To the reader: each result here is what a machine-learned model estimates the named functional would give, not a calculation or measurement. Some random noise has been added.

We consider YF3(001) (β-YF3 structure) covered first with C at an areal density of 8.0 nm^-2 and then with Ag(111) (remark: this method failed a lab check: a work of adhesion's change between two substrates), for which the estimated r2SCAN+rVV10 relaxed work of separation (impurity left on the energetically preferred surface) is about 0.3 J/m2.
Estimated r2SCAN predicts the interface segregation energy (lowest-energy interface site minus semiconductor bulk site) for one Hf atom in an interstitial position at the plane of contact between Ru and Ge(001) (remark: an idealized interface) to be -3.05 eV.
Result for a substitutional Si atom in the interfacial region of amorphous AlLaO3/Ge(001) (remark: an idealized interface; a learned potential made the glass), estimated r2SCAN level, segregation energy per atom (most stable interface position minus a position inside the semiconductor): -2.00 eV.
In the case of the 1NN complex of Pd substituting for Ga with an extra Mo atom between lattice sites in In0.5Ga0.5As, with In and Ga in alternate (001) planes (the real alloy is mostly random), the binding energy (energy released when two neutral defects form a neutral pair) from estimated HSE06 is about 2.0 eV.
The table lists the estimated HSE06 association energy (energy released on pairing, with all species neutral) for Te occupying one O site adjacent to interstitial Fe in β-Ga2O3 as -1.0 eV.
Using estimated HSE06, we find that the defect-pair binding energy (all species neutral, positive for attraction) for Nb at an interstitial site directly beside a single Mg atom replacing Si in SiC (F-43m) is about 3.75 eV.
With the estimated HSE06 functional, the neutral-pair binding energy for SiGe, ordered as zinc blende (the real alloy is random) in which a vacancy on the Ge sublattice has captured the Na interstitial works out to 1.28 eV.
Next is one Sb atom in place of a host Si atom at the amorphous Hf2La2O7/Si(001) interface (remark: an idealized interface; a learned potential made the glass), where estimated r2SCAN puts the best-site segregation energy (interface minus semiconductor interior) at about 0.1 eV.
Method: estimated HSE06; property: complex binding energy (sum of the two neutral formation energies minus that of the neutral pair); structure: interstitial Cu with Ag at an interstitial site as its nearest neighbour in Ge; value: 0.53 eV.
What does estimated r2SCAN+rVV10 give for the relaxed separation work (lower of the values for leaving the impurity on the film or on the substrate) of Si-ended A15-type V3Si(111) covered first with 5.3 atoms/nm² of O and then with TiN(001) (remark: this method has passed no lab check, and failed one on pairs that react)? 1.8 J/m².
Checked the estimated r2SCAN minimum segregation energy (interface minus semiconductor interior, at the most favourable site) for ScZn12 on Si(111) with an interstitial Pd atom at the interface (remark: an idealized interface) and got about -2.2 eV.
[estimated r2SCAN] The segregation energy (best interface site versus semiconductor bulk, negative values favour pile-up) for Cr at an interstitial site located at the Si(001)/amorphous Ga2O3 boundary (remark: an idealized interface; a learned potential made the glass) is 0.10 eV.
We consider the Sr(001)/rock salt-type TiC(001) boundary decorated with 2.7e14 S atoms per square centimetre (remark: this method has passed no lab check, and failed one on pairs that react), for which the estimated r2SCAN+rVV10 relaxed separation energy per unit area is 0.9 J/m².
When the nearest-neighbour pair of a vacant Si site and an extra Cl atom between lattice sites in orthorhombic Si2N2O (remark: all defects neutral) is treated with estimated HSE06, the defect-pair binding energy is 5.6 eV.
With estimated r2SCAN, the interfacial dopant segregation energy for one Hf atom in an interstitial position at the SiGe(001) face beneath a layer of Tm (hcp) (remark: an idealized interface) is about -1.54 eV.
The short answer is that the estimated HSE06 pair binding energy (energy of the isolated neutral defects minus that of the neutral pair) for a defect pair in AlAs (F-43m) with the Mo interstitial next to a single Ni interstitial is 1.17 eV.
For Sb(0001) bonded to Si-ended CoSi(111) (FeSi structure) with 8.3 atoms/nm² of O in between (remark: not checked against measurements), the estimated r2SCAN work of separation (relaxed separated slabs minus the joined interface, per unit area, with the impurity on its preferred side) is 0.2 J/m2.
The estimated r2SCAN value of the interfacial work of separation (both surfaces relaxed, impurity retained by the one that binds it more strongly) for the W(110)/NbN(110) (rock salt structure) interface with an amount of Al equivalent to 0.42 ML (remark: not checked against measurements) is 3.3 J/m².
